Estimated by a model fitted to DFT

formula  case  functional  binding energy (positive if they attract) (In_Ga(0) + N_i(+1) → In_Ga–N_i(+1)) [eV]
cubic GaSb  In–N complex (In_Ga–N_i)  estimated HSE06 hybrid DFT  0.07